Machine-learning estimates, not calculations

estimated r2SCAN+rVV10 predicts that I-4 zinc aluminum selenide (100) with a Pm-3m TmTl(100) overlayer (remark: this method failed a lab check: work of separation) has a work of separation of 2.02 J m⁻².
estimated r2SCAN+rVV10 predicts that Pm-3m NbIr3(111) with a Fm-3m dysprosium dihydride (111) overlayer has a work of separation of 3.13 J m⁻².
estimated r2SCAN+rVV10 gives Pnma SrGd2O4(001) with a Fm-3m cesium hexachlorostannate (100) overlayer a work of separation of 0.3 J m⁻².
estimated r2SCAN+rVV10 gives P6/mmm zirconium diboride (11-20) with a P4/mmm TaRu(101) overlayer a work of separation of 4.6 J m⁻².
estimated r2SCAN+rVV10 predicts that V(110) on ZrO2(111) (baddeleyite structure) (remark: this method failed a lab check: a work of adhesion's change between two substrates) has a work of separation of 2.5 J m⁻².
estimated r2SCAN+rVV10 gives F-43m silicon carbide (100) with a Fm-3m Co2MnGa(100) overlayer (remark: this method failed a lab check: work of separation) a work of separation of 5.26 J m⁻².
estimated r2SCAN+rVV10 predicts that Fd-3m Bi2Ru2O7(100) on P42/mnm MoO2(001) has a work of separation of 2.55 J m⁻².
estimated r2SCAN+rVV10 predicts that Pnma germanium selenide (001) with a R-3m antimony(0001) overlayer (remark: this method failed a lab check: work of separation) has a work of separation of 0.3 J m⁻².
estimated r2SCAN+rVV10 predicts that F-43m gallium phosphide (110) with a C2/m magnesium metavanadate (10-1) overlayer has a work of separation of 0.36 J m⁻².
estimated r2SCAN+rVV10 predicts that P-6m2 MoP(10-10) on Pm-3m LaCd(111) has a work of separation of 2.76 J m⁻².
estimated r2SCAN+rVV10 predicts that R32 trinickel diselenide (01-12) with a C2/m tantalum diantimonide (001) overlayer has a work of separation of 2.27 J m⁻².
estimated r2SCAN+rVV10 predicts that lithium(110) deposited on Ti-terminated orthorhombic perovskite-type calcium titanate (010) (remark: this method failed a lab check: a work of adhesion's change between two substrates) has a work of separation of 1.91 J m⁻².